Estimated by a model fitted to DFT

| Compound | Symmetry | System | Method | Result |
|---|---|---|---|---|
| C | Fd-3m | Be_C-F_i pair | ML-estimated HSE06 | binding energy when E_F lies at the valence band's top 3.48 eV |
| alpha-quartz SiO2 | P3221 | Sn at a site normally held by Si with one Se atom in place of a host O atom as its nearest neighbour | ML-predicted HSE06 | neutral-state association energy 0.57 eV |